# Values estimated by a neural network (not first-principles results)

ML-r2SCAN+rVV10 gives Cd6H14N8NiO2 (space group P21/c) an average electron effective mass of 0.36 m0. ML-r²SCAN predicts that orthorhombic YAgSeS (space group Cmm2, No. 35) has an average electron effective mass of 0.39 m0. ML-HSE06 with spin-orbit coupling where it matters, over all directions predicts that CaHfZnBi4O11 (space group P2221) has an average electron effective mass of 1.07 m0. ML-r2SCAN+rVV10 gives rhombohedral ordered Sr0.25Ba0.75Br2 (space group R-3m, No. 166) an average electron effective mass of 0.57 m0. ML-r2SCAN+rVV10 predicts that C14H12K2O2 (space group Amm2) has an average electron effective mass of 3.5 m0. ML-r2SCAN+rVV10 gives monoclinic C9H6GeS3 (space group P2_1/m, No. 11) an average electron effective mass of 2.23 m0. ML-r2SCAN+rVV10 gives monoclinic RaGdCl5 (space group C2/c, No. 15) an average electron effective mass of 36 m0. ML-r²SCAN gives tetragonal KNaSeO4 (space group I-4, No. 82) an average electron effective mass of 0.64 m0. ML-r2SCAN+rVV10 gives rhombohedral In2GaAlN4 (space group R3m, No. 160) an average electron effective mass of 0.150 m0. ML-r²SCAN gives monoclinic Cd8Be8O15S (space group C2, No. 5) an average electron effective mass of 0.35 m0. ML-r²SCAN predicts that cubic trisodium trithioarsenite (space group P2_13, No. 198) has an average electron effective mass of 5.2 m0. ML-r2SCAN+rVV10 gives orthorhombic Bi2CuAlS5 (space group Cmc2_1, No. 36) an average electron effective mass of 0.48 m0. ML-r²SCAN gives triclinic Na2MgW2O8 (space group P-1, No. 2) an average electron effective mass of 6.8 m0. ML-r2SCAN+rVV10 gives monoclinic VO(SeO3)F (space group P2_1, No. 4) an average electron effective mass of 3.1 m0. ML-r2SCAN+rVV10 gives Sr2Sc8SnSb4Se21 (space group P-3m1) an average electron effective mass of 0.68 m0. ML-r²SCAN gives cubic antiperovskite Na3OI an average electron effective mass of 0.30 m0.